Crystal; Symmetry; Case; Theory; Remark; Result
Pt; Fm-3m; dilute La solute; ML-r²SCAN; -; heat of solution from its element -2.50 eV
fcc Ti; -; dilute limit of Cu doping; ML-r²SCAN; -; heat of solution from its element 0.23 eV
BaTaAl2Sb3Pt2O18; P42nm, #102; -; ML-r²SCAN; -; bulk modulus 206 GPa
Ta3Cr on amorphous Al2O3; -; -; ML-r²SCAN; "a learned potential made the glass; this method failed a lab check"; effective work function 3.87 eV